compound, space group, system, functional, remark, result
"NdS2(100) on a Si(110) substrate, coincidence cell 2", -, -, ML-r²SCAN+rVV10 with HSE06 band edges, 4f levels left out, VBO (NdS2 − Si) -0.80 eV
cadmium gallium oxide (Cd3Ga2O6), "I4/mmm, #139", "(001) face, from the bulk band edges", ML-r²SCAN, -, valence band maximum below the vacuum level 5.45 eV
Y2CoCu2Si4Pd, "P4mm, #99", "neutral missing Y atom (v_Y), in the yttrium-rich limit", ML-r²SCAN, -, formation enthalpy 4.51 eV
In0.125Al0.4375Ga0.4375Sb/InAlAs (In fraction 0.75) heterojunction (substrate: GaSb(110)), -, -, ML-HSE06 + SOC, this method failed a lab check, CBO (In0.75Al0.25As − In0.125Al0.4375Ga0.4375Sb) -1.05 eV
calcium zinc vanadium oxide (CaZnV2O7), "P2_1/c, #14", -, ML-r²SCAN, -, hole effective mass mp* 6.0 m₀
LiNbO2(OH)2(100) surface, "C2, #5", -, ML-r²SCAN+rVV10, -, valence band maximum below the vacuum level 6.71 eV
titanium neptunium nitride (TiNpN3), "Pnma, #62", -, ML-HSE06, -, estimated bandgap 0.47 eV
bilayer VOBr2, -, -, ML-r²SCAN+rVV10, this method failed a lab check, reversible work of separation per unit interface area 0.235 J/m^2
SiGe(100) covered by TiNi3, -, -, ML-r²SCAN, -, interface energy per unit area 0.73 J/m^2
h-BN monolayer contacted by RhTe2, -, -, ML-r²SCAN+rVV10, -, unrelaxed interfacial cleavage energy 0.25 J/m^2
Zr5BTi3(21-30) surface, "P6_3/mcm, #193", -, ML-r²SCAN, -, E_surf 1.85 J/m^2
CdHf4(SbO4)6, R-3, -, ML-r²SCAN, -, shear modulus G 83 GPa
Ac2La3Hf5N6O4, "R3, #146", -, ML-HSE06, -, estimated bandgap 0.00 eV
Cu2CdSnS4, I-42m, -, ML-r²SCAN, -, αV/3 at room temperature 9.1 ppm/K
amorphous Te71Sc29 oxynitride with 19% N, -, -, ML-r²SCAN, a learned potential made the glass, formation energy E_f -1.71 eV per atom
Cd4InSn2 intermetallic, "P1, #1", -, ML-HSE06, -, estimated bandgap 0.00 eV
lanthanum rhodium germanide (LaRh2Ge2), "I4/mmm, #139", (112) face, ML-r²SCAN, -, electron work function 4.04 eV
glassy Al0.59Bi0.21Si0.2O1.6, -, -, ML-r²SCAN with HSE06's shift, a learned potential made the glass; this method failed a lab check, estimated E_Tauc 4.42 eV
Ca3Ti3Mn5Zn12Pt16, "P4mm, #99", -, ML-r²SCAN, -, estimated bandgap 0.00 eV
CaMnRhAl3 intermetallic, "Pmma, #51", -, ML-r²SCAN, -, K0 81 GPa
Sr2AlSbO6, "Pna2_1, #33", antisite Sb on the Al sublattice (Sb_Al), ML-HSE06, further charges may be stable, E(+/0) - E_VBM 2.87 eV
diamond(100) covered by ErAu2, -, -, ML-r²SCAN, -, interface energy per unit area 4.27 J/m^2
amorphous Te45Ba41P14 oxide, -, -, ML-r²SCAN+rVV10, a learned potential made the glass, density (d) 5.05 g cm⁻³
Sc3In4C3N11, "Pm, #6", missing In atom (v_In), ML-HSE06, further charges may be stable, E(+/0) - E_VBM 0.75 eV
Ag2SiS3, Cmc21, -, ML-HSE06, -, high-frequency dielectric constant 5.69
VNi3IrPdS8, Pnma, -, ML-vdW-DF-cx, -, estimated bandgap 0.00 eV
FeLu on amorphous ZrO2, -, -, ML-r²SCAN, a learned potential made the glass; this method failed a lab check, effective workfunction Φ_eff 3.56 eV
Pd6Pt3Mg, P21/m, (31-1) surface, an ML model of the study of adsorption in HSE06 (starting from r²SCAN+rVV10's structures), -, hybrid-DFT (HSE06) adsorption energy for *H -0.79 eV
Ba2GeO4, "P2_1/c, #14", "F dopant on an O site (F_O), at the allowed chemical potentials that minimize its formation energy", ML-r²SCAN with HSE06 band edges, further charges may be stable, ΔHf (EF = E_VBM + Eg/2) 0.62 eV
radium hafnium fluoride (RaHfF6), "R-3m, #166", evaluated at temperature T = 300 K, ML-r²SCAN+U, -, phonon thermal conductivity of the isotopically pure crystal 1.27 W/(m·K)
CuGa6AsS5, P31m, (2-1-13) surface, ML-r²SCAN, -, valence band maximum below the vacuum level 5.34 eV
Ti3CO2, Immm, -, "ML-r²SCAN, from the Fermi surface", -, mean plasma frequency 5.17 eV